formula	theory	unrelaxed W$_{sep}$ [J m-2]
monolayer α-In$_{2}$Se$_{3}$ (octahedral In down)/Rh(110)	ML-r2SCAN+rVV10	2.7
monolayer BiOCl on Rh(110)	ML-r2SCAN+rVV10	0.9